Estimates, from a fitted model

# ML-estimated linear thermal expansion coefficient [ppm/K]; ML-estimated bulk modulus [GPa]
Cs15Ta3Ge3N14 22.2 35.1
tetragonal KTaN₂ [I4̄2d] 15.4 63
Zr₃Al₂O₂ 9.1 158
bismuth nitride 13.1 76
Na0.94Ti0.07Ni0.93O2 13.2 113
NaBa₂GaS₄ 17.1 41.6
KZr₂ErO₆ 7.2 148
Mg₂FeF₆ 11.7 99
Ce₂Al₁₂Tl₆V₃ 14.6 86
In₂Si₃O₉ 5.1 119
orthorhombic Hf₃TiO₈ [Pbcn] 7.1 169
Mg3SnO 16.2 77
CaOSe2Si 12.1 35.9
Ti₆MgSiC₄ 9.4 159
orthorhombic Cd(BrO₃)₂ [P2₁2₁2₁] 33.0 23.7
YErW₂O₉ 7.6 141